Surrogate-model predictions

## m-HfO2, complex of the C interstitial and the Sn_Hf substitutional defect at nearest-neighbour separation
ML-predicted HSE06 results
remark: shallow levels aren't counted
E(+4/+2) − E_VBM: 2.67 eV

## 4H-SiC (P63mc), arsenic replacing a carbon atom next to beryllium replacing a silicon atom
ML-estimated HSE06 results
remark: shallow levels aren't counted
transition level above valence band (0/-1): 0.72 eV

## Al2O3, vacancy-assisted Re on Al sites (with V_Al) in the -2 charge state, corundum
surrogate r2SCAN results
rate-limiting migration barrier: 2.81 eV

## monoclinic ZrO2, Zn substituting for Zr directly beside Sc on the Zr sublattice
ML-HSE06 results
remark: shallow levels aren't counted
position of the -1/-3 level above the VBM: 1.59 eV

## α-quartz SiO2, complex of an interstitial H atom and the K interstitial at nearest-neighbour separation
ML-estimated HSE06 results
remark: shallow levels aren't counted
thermodynamic charge transition level (0/-2) from the valence band: 7.69 eV

## Si2N2O (Cmc21), complex of a boron atom occupying a silicon site and selenium on the nitrogen site
ML-estimated HSE06 results
binding energy (positive if they attract) (Fermi level at the conduction band's bottom): -0.22 eV

## wurtzite ZnO, As on the O sublattice and Cu at a site normally held by Zn on neighbouring sites
ML-predicted HSE06 results
remark: shallow levels aren't counted
E_C − ε(+1/0): 1.59 eV